Estimated by a model fitted to DFT

crystal  symmetry  system  method  remark  result
monoclinic ZrO2  P21/c  (Ta(Zr)–Ni(i)) defect complex  ML-estimated HSE06  shallow levels aren't counted  charge-state transition level (0/-) referenced to the VBM 4.86 eV
4H-SiC  P63mc  (B(C)–Be(i)) defect complex  ML-estimated HSE06  shallow levels aren't counted  charge-state transition level (+/-) referenced to the VBM 2.81 eV
α-Al2O3  -  (Hf(Al)–K(Al)) defect complex  surrogate HSE06  -  complex binding energy (Hf(Al)^+ + K(Al)^2- -> (Hf(Al)-K(Al))^-, positive means attraction) 1.31 eV
GaN  -  diffusion of interstitial H, q=-1  ML-HSE06  -  migration barrier 1.72 eV
β-Ga2O3  C2/m  Li on Ga's site next to interstitial O  ML-predicted HSE06  shallow levels aren't counted  charge-state transition level (2+/+) referenced to the VBM 0.85 eV
GaAs  -  (Mo(Ga)–Se(As)) defect complex  ML-HSE06  -  complex binding energy (neutral pair from neutral constituents, positive means attraction) 0.89 eV
monoclinic HfO2  P21/c  Al on Hf's site next to Si on O's site  ML-predicted HSE06  -  complex binding energy (Al(Hf)^- + Si(O)^4+ -> (Al(Hf)-Si(O))^3+, positive means attraction) 3.46 eV
MgO  -  (B(Mg)–Cl(O)) defect complex  ML-HSE06  -  complex binding energy (B(Mg)^2- + Cl(O)^+ + e⁻ -> (B(Mg)-Cl(O))^2-, positive means attraction) 2.44 eV
wurtzite BeO  P63mc  B on Be's site next to Ba on Be's site  ML-HSE06  shallow levels aren't counted  charge-state transition level (+/-) referenced to the VBM 7.17 eV
cubic BAs  F-43m  Ge on B's site next to Si on B's site  ML-estimated HSE06  -  complex binding energy (Ge(B)^+ + Si(B)^+ + 2 e⁻ -> (Ge(B)-Si(B))^0, positive means attraction) -0.35 eV
Si  -  diffusion of interstitial B, q=0  ML-r²SCAN  -  migration barrier 0.85 eV
beta-Si3N4  P63/m  B on Si's site next to interstitial Na  ML-predicted HSE06  -  complex binding energy (B(Si)^0 + Na(i)^+ -> (B(Si)-Na(i))^+, positive means attraction) 0.5 eV